Machine-learning estimates for known or invented materials (not simulated directly)

According to ML-r2SCAN, the a-HfO<sub>2</sub>/crystalline Rh<sub>3</sub>Pt interface (remark: a learned potential made the glass; this method failed a lab check) has an effective work function of 5.0 eV.

At the ML-r2SCAN level, the a-ZrO<sub>2</sub>/Mg<sub>3</sub>Co interface (remark: a learned potential made the glass; this method failed a lab check) shows an effective work function of 3.5 eV.

At the ML-r2SCAN level, Ti3W on amorphous Al2O3 (remark: a learned potential made the glass; this method failed a lab check) shows an effective work function of 3.7 eV.

According to ML-r2SCAN, the a-SiO<sub>2</sub>/V<sub>3</sub>Pd interface (remark: a learned potential made the glass; this method failed a lab check) has an effective work function of 4.2 eV.

According to ML-r2SCAN, TiN on amorphous ZrO2 (remark: a learned potential made the glass; this method failed a lab check) has an effective work function of 3.6 eV.

According to ML-r2SCAN, the a-HfO<sub>2</sub>/largely disordered Zn<sub>3</sub>Zr interface, with 2 interfacial O atoms per nm² (remark: a learned potential made the glass; this method failed a lab check) has an effective work function of 3.8 eV.

At the ML-r2SCAN level, the a-Al<sub>2</sub>O<sub>3</sub>/Ni<sub>3</sub>W interface (remark: a learned potential made the glass; this method failed a lab check) shows an effective work function of 4.3 eV.

According to ML-r2SCAN, crystalline Hf3Ba on amorphous Al2O3 with 4.5 O/nm² between them (remark: a learned potential made the glass; this method failed a lab check) has an effective work function of 3.1 eV.

According to ML-r2SCAN, the a-ZrO<sub>2</sub>/largely disordered LaMg interface (remark: a learned potential made the glass; this method failed a lab check) has an effective work function of 3.5 eV.

According to ML-r2SCAN, the a-Al<sub>2</sub>O<sub>3</sub>/Ga<sub>3</sub>Cu interface, with 7 interfacial O atoms per nm² (remark: a learned potential made the glass; this method failed a lab check) has an effective work function of 4.9 eV.

According to ML-r2SCAN, the a-Al<sub>2</sub>O<sub>3</sub>/Ti<sub>3</sub>Hf interface (remark: a learned potential made the glass; this method failed a lab check) has an effective work function of 3.7 eV.

According to ML-r2SCAN, the a-HfSiO<sub>4</sub>/Ir<sub>3</sub>Ru interface, with 7 interfacial O atoms per nm² (remark: a learned potential made the glass; this method failed a lab check) has an effective work function of 6.2 eV.

At the ML-r2SCAN level, the a-Al<sub>2</sub>O<sub>3</sub>/InNi interface (remark: a learned potential made the glass; this method failed a lab check) shows an effective work function of 4.0 eV.

At the ML-r2SCAN level, the a-ZrO<sub>2</sub>/CoSn interface (remark: a learned potential made the glass; this method failed a lab check) shows an effective work function of 4.3 eV.

At the ML-r2SCAN level, the a-HfSiO<sub>4</sub>/Ga<sub>3</sub>Al interface (remark: a learned potential made the glass; this method failed a lab check) shows an effective work function of 4.1 eV.

According to ML-r2SCAN, the a-ZrO<sub>2</sub>/crystalline MgNb interface, with 7 interfacial O atoms per nm² (remark: a learned potential made the glass; this method failed a lab check) has an effective work function of 3.5 eV.

According to ML-r2SCAN, the a-SiO<sub>2</sub>/Ni<sub>3</sub>Sc interface (remark: a learned potential made the glass; this method failed a lab check) has an effective work function of 3.9 eV.

At the ML-r2SCAN level, the a-Al<sub>2</sub>O<sub>3</sub>/Pd<sub>3</sub>Au interface (remark: a learned potential made the glass; this method failed a lab check) shows an effective work function of 5.1 eV.

At the ML-r2SCAN level, MnTa on amorphous HfO2 (remark: a learned potential made the glass; this method failed a lab check) shows an effective work function of 3.8 eV.

According to ML-r2SCAN, the a-ZrO<sub>2</sub>/largely disordered La<sub>3</sub>Ir interface (remark: a learned potential made the glass; this method failed a lab check) has an effective work function of 3.5 eV.

According to ML-r2SCAN, the a-Al<sub>2</sub>O<sub>3</sub>/largely disordered Be<sub>3</sub>W interface, with 4.5 interfacial O atoms per nm² (remark: a learned potential made the glass; this method failed a lab check) has an effective work function of 4.1 eV.

According to ML-r2SCAN, the a-SiO<sub>2</sub>/Cr<sub>3</sub>Ti interface (remark: a learned potential made the glass; this method failed a lab check) has an effective work function of 3.9 eV.

According to ML-r2SCAN, the a-Al<sub>2</sub>O<sub>3</sub>/Pb<sub>3</sub>V interface (remark: a learned potential made the glass; this method failed a lab check) has an effective work function of 4.1 eV.

According to ML-r2SCAN, the a-ZrO<sub>2</sub>/BeMn interface, with 7 interfacial O atoms per nm² (remark: a learned potential made the glass; this method failed a lab check) has an effective work function of 4.1 eV.

According to ML-r2SCAN, the a-Al<sub>2</sub>O<sub>3</sub>/W<sub>3</sub>Ni interface (remark: a learned potential made the glass; this method failed a lab check) has an effective work function of 4.1 eV.

According to ML-r2SCAN, Ag3Y on amorphous SiO2 (remark: a learned potential made the glass; this method failed a lab check) has an effective work function of 3.6 eV.

At the ML-r2SCAN level, the a-HfSiO<sub>4</sub>/Au<sub>3</sub>Ti interface (remark: a learned potential made the glass; this method failed a lab check) shows an effective work function of 4.4 eV.

At the ML-r2SCAN level, crystalline Hf3Al on amorphous ZrO2 (remark: a learned potential made the glass; this method failed a lab check) shows an effective work function of 3.6 eV.

According to ML-r2SCAN, the a-Al<sub>2</sub>O<sub>3</sub>/largely disordered AlPt interface (remark: a learned potential made the glass; this method failed a lab check) has an effective work function of 4.2 eV.

According to ML-r2SCAN, largely disordered MgSr on amorphous Al2O3 with 4.5 O/nm² between them (remark: a learned potential made the glass; this method failed a lab check) has an effective work function of 3.1 eV.

At the ML-r2SCAN level, the a-Al<sub>2</sub>O<sub>3</sub>/Ga<sub>3</sub>Ta interface (remark: a learned potential made the glass; this method failed a lab check) shows an effective work function of 4.1 eV.

At the ML-r2SCAN level, largely disordered PtY on amorphous HfO2 with 2 O/nm² between them (remark: a learned potential made the glass; this method failed a lab check) shows an effective work function of 3.5 eV.